## KTlCaBr$_{6}$ (P312)
ML-r2SCAN+rVV10 shifted to the HSE06 gap results
direct absorption onset at α = 1 μm⁻¹: 2.73 eV

## Co$_{2}$MoS$_{4}$ (C2/c)
ML-r2SCAN+rVV10 results
F$_{vib}$(50 K): 45.9 meV/atom

## WC(10$\bar{1}$0) (P$\bar{6}$m2) on top of YAg(100) (Pm$\bar{3}$m)
ML-r2SCAN+rVV10 results
work function of WC minus that of YAg: 2.14 eV

## C$_{3}$TiRh$_{12}$ (P4/mmm)
ML-r²SCAN results
reflectance (λ = 550 nm): 67.0 %

## Mg$_{3}$Be$_{21}$As$_{16}$ (P$\bar{1}$)
ML-r²SCAN results
band gap E$_{g}$ neglecting spin-orbit coupling (r2SCAN): 0.81 eV

## Y$_{2}$Li$_{2}$TeO$_{5}$ (P4$_{2}$/mnm)
ML-r²SCAN results
elastic constant C$_{12}$: 76 GPa

## SrY$_{2}$H$_{8}$ (C2/m)
ML-HSE results
index of refraction: 2.25

## half-Heusler TiPdGe
ML-r²SCAN results
κ$_{min}$: 0.92 W/(m·K)